Formula  Symmetry  Case  Functional  Remark  Result
Ce(111) on Ta2C(01−12) (anti-CdI2 structure)  -  -  ML-r2SCAN+rVV10  this method failed a lab check  interfacial cleavage energy 3.35 J m⁻²
calcium uranium niobium oxide (Ca3U4Nb2O12)  No. 79  migration of the O interstitial, ion charge: -2, path: the easiest  ML-HSE06 on a learned potential's paths  -  activation energy for migration 0.90 eV
MgGa2TeSe3  No. 1  point defect V_Se, under the most favorable growth conditions for the defect  ML-r2SCAN+rVV10 with HSE06 band edges  further charges may be stable  formation energy for EF in the middle of the band gap 1.88 eV
Ca2ZnN2(001) (I4/mmm)/Ba3TiS5(001) (I4/mcm) heterojunction  -  -  ML-r2SCAN+rVV10 with HSE06 band edges  -  Ev(Ca2ZnN2) - Ev(Ba3TiS5) 0.82 eV
Cu-Ag compound Cu4Ag  No. 87  -  ML-DFT-r2SCAN  -  shear modulus 41.7 GPa
amorphous Ta56Zr23Hf15Ge6 oxide  -  -  ML-DFT-r2SCAN  a learned potential made the glass  static relative permittivity 18.6
Ca-In-Ga compound CaInGa3  No. 31  (110) face  ML-RPBE  -  energy of hydrogen adsorption with the revised Perdew–Burke–Ernzerhof (RPBE) functional -0.05 eV
Li3TaSn3As2Se3  Fmmm  -  ML-G0W0 with spin-orbit coupling  -  estimated band-gap energy 0.27 eV
Ag2GeSeS2  No. 36  point defect Sr_Ag  an ML model of the study of a defect (r2SCAN, against HSE06's band edges)  further charges may be stable  defect formation energy at mid-gap under the most favorable growth conditions 0.94 eV
Sr2MgTeO6  No. 12  point defect Al_Mg, under the most favorable growth conditions for the defect  ML-r2SCAN with HSE06 band edges  further charges may be stable  formation energy for EF in the middle of the band gap 0.16 eV
tantalum molybdenum carbide (Ta5MoC4)  No. 99  -  ML-DFT-r2SCAN  -  plasma frequency 4.74 eV
a-Ta3Sb22Se75 (at.%)  -  -  an ML model of a learned potential  -  ρ 4.94 g/cm3
CuScSnSe2S  No. 63  (100) face, from the bulk band edges  ML-DFT-HSE06  -  ionization energy 5.20 eV
Na3MgHP2O8  No. 2  -  ML-r2SCAN+rVV10  -  shear modulus 48.5 GPa
NH4CsCl2  I41/amd  -  ML-r2SCAN+rVV10  -  heat of formation -1.09 eV per atom
CdVO3Cl  No. 62  -  ML-DFT-r2SCAN  -  εs 11.6
Fm-3m NaCl(100) on Fd-3m Si(111)  -  -  ML-r2SCAN+rVV10 with HSE06 band edges  -  Ev(NaCl) - Ev(Si) -4.07 eV
Ta-Ir-Rh-Au compound Ta3Ir3Rh2Au  No. 62  -  ML-r2SCAN, quasi-harmonic to first order  -  mean linear thermal expansion coefficient at 300 K from r2SCAN 7.4 10⁻⁶/K
AgZn2BSe4  C2/c  -  ML-r2SCAN+rVV10  without LO-TO splitting  top zone-centre optical mode 601 1/cm
Re-V-Ga compound Re2VGa  No. 123  -  ML-DFT-r2SCAN  -  estimated band-gap energy 0.00 eV
niobium molybdenum germanide (Nb2MoGe6)  No. 12  -  ML-r2SCAN+rVV10  -  plasma frequency 2.30 eV
Sc-Hf-Pd-Al compound ScHfPd2Al4  No. 38  (110) face  ML-DFT-r2SCAN  -  surface formation energy 1.80 J m⁻²
a-Te0.65Al0.27Sc0.08O1.33N0.33  -  -  ML-DFT-r2SCAN  a learned potential made the glass  ΔEf -1.74 eV per atom
monolayer MoSe2 in contact with Pt(111)  -  -  ML-r2SCAN+rVV10 with HSE06 band edges  this method failed a lab check  n-SBH 1.02 eV